## AuPb₂/β-Ga₂O₃(100) Schottky contact
ML-r2SCAN meta-GGA results
energy per unit interface area: 1.0 J/m2

## AuGa/diamond(001) Schottky contact
ML-r²SCAN with HSE06 band edges results
remark: this method failed a lab check
ΦBn: 4.7 eV

## fcc Ni(110) on top of rhombohedral La₂GeI₂(0001), coincidence cell 2
ML-r²SCAN+rVV10 results
remark: this method failed a lab check
ideal work of separation (W_sep): 1.0 J/m2

## a-(Al₂O₃)₀.₄₂₂(HfO₂)₀.₄₃₈(Y₂O₃)₀.₁₄₁
ML-r²SCAN+rVV10 results
remark: a learned potential made the glass
formation energy per atom (E_form): -3.5 eV per atom

## Fe₈₈Ta₃Si₆P₃ metallic glass
ML-r2SCAN meta-GGA results
remark: a learned potential made the glass
dens.: 7.8 g/cc

## C12H7Cl3 [Cc]
ML-r²SCAN+rVV10 results
effective mass of electrons: 5 m_0

## YRh5InAs2 [P4/mmm]
ML-r2SCAN meta-GGA results
rigidity modulus: 67 GPa

## triclinic HoB₃₁O₄₈ [P1], (101) surface
ML-r2SCAN meta-GGA results
surface energy σ: 0.5 J/m2